Approximate values: calculated results with some random noise added.

The approximate DFT (r2SCAN) functional places the trap level E_t − E_v (3+/+) for a C dopant on a N site paired with a C dopant on a Ga site in wurtzite gallium nitride (P6_3mc) (remark: the host may rearrange around C_Ga–C_N(+3)) at about -0.47 eV.
If approximate hybrid DFT (HSE06) is used for a Ta dopant on a Hf site paired with a N dopant on an O site in monoclinic HZO (HfZrO4) (Pc, atomically ordered alloy), the resulting trap level E_t − E_v (3+/2+) is about 1.86 eV.
Density functional theory with approximate PBE0 puts the trap level E_t − E_v (2+/+) for Li on Al's site next to a vacancy of N in wurtzite AlN (P63mc) at about 0.79 eV.
The approximate DFT (r2SCAN) value of the trap level E_t − E_v (2+/0) for a Sn dopant on a Zn site paired with a Sn dopant on a Zn site in wurtzite zinc oxide (remark: at or just beyond a band edge in HSE06) is about 1.76 eV.
With exchange and correlation described by approximate hybrid DFT (HSE06), the trap level E_t − E_v (2+/0) for interstitial H paired with a missing F atom in fluorite calcium fluoride (remark: the atom fills the vacancy) is 4.51 eV.
According to approximate PBE0, the trap level E_t − E_v (0/−) for an Al dopant on a B site paired with an Al dopant on a B site in hexagonal boron nitride (remark: Al_B–Al_B(0) has rearranged away from the named sites; Al_B–Al_B(-1) has rearranged away from the named sites) equals about 4.84 eV.
The trap level E_t − E_v (3+/+) obtained with approximate hybrid DFT (HSE06) for a N dopant on an O site paired with an Al dopant on a Hf site in orthorhombic hafnium oxide (HfO2) (Pca2_1) is about 1.99 eV.
The approximate PBE0 number for the trap level E_t − E_v (2+/+) of a Ta dopant on a Zr site paired with a Sc dopant on a Zr site in monoclinic zirconia (P2_1/c) is 0.76 eV.
Note on a missing N atom paired with an O dopant on a N site in wurtzite gallium nitride: trap level E_t − E_v (4+/2+) with approximate hybrid DFT (HSE06) is about -0.60 eV.
We report the approximate DFT (r2SCAN) trap level E_t − E_v (2+/+) for a missing O atom paired with a W dopant on a Hf site in monoclinic HZO (HfZrO4) (Pc, atomically ordered alloy) as 2.4 eV.
In the case of a F dopant on an O site paired with a B dopant on a Be site in bromellite (beryllium oxide) (remark: B_Be–F_O(-3) can rearrange into a lower defect; B_Be–F_O(-4) can rearrange into a lower defect; B_Be–F_O(-4) may not be converged; B_Be–F_O can rearrange into a lower defect), the trap level E_t − E_v (3−/4−) from approximate hybrid DFT (HSE06) is 8.88 eV.
The table lists the approximate PBE0 trap level E_t − E_v (2+/+) for a Ti dopant on an In site paired with a Ga dopant on an In site in bixbyite indium oxide as about 0.4 eV.
Using approximate PBE0, we find that the trap level E_t − E_v (4+/3+) for an Y dopant on a Zr site paired with a N dopant on an O site in monoclinic HZO (HfZrO4) (Pc, atomically ordered alloy) (remark: the host may rearrange around N_O–Y_Zr(+4); N_O–Y_Zr(+4) may not be converged) is about 1.4 eV.
The approximate DFT (r2SCAN) data give the trap level E_t − E_v (2+/0) for interstitial H paired with a P dopant on a Ge site in α-quartz germanium dioxide (remark: the host may rearrange around P_Ge–H_i(0)) as about 2.5 eV.
The predicted trap level E_t − E_v (+/0) for Al on Y's site next to Zr on Y's site in cubic Y2O3 (Ia-3), using approximate PBE0, is 5.52 eV.
